Estimates for ideal, clean interfaces

fcc Co(110)/monoclinic SrAl4O7(110) interface / ML-estimated r2SCAN+rVV10 (remark: this method failed a lab check: work of separation) / work of separation 1.31 J/m²